Machine-learning estimates, not calculations

- tantalum(110) on C-ended ditungsten carbide (110) (ζ-Fe2N structure): ML-estimated r²SCAN+rVV10 (remark: this method has passed no lab check, and failed one on pairs that react) reversible work per unit area to separate the interface into two free surfaces 4.69 J m-2